ML estimates for real and hypothetical materials

When orthorhombic Cl<sub>4</sub>CoTl (space group Pnma) is calculated with ML-r2SCAN+rVV10, the incompressibility K is 15 GPa.